Values estimated by a neural network for materials that may not exist (not calculations).

[ML-r²SCAN] Zr13Zn15NiSn6 (R3): shear modulus = 57 GPa
[ML-LDA] Sn₄Rh₆Tb (No. 217): shear modulus = 56 GPa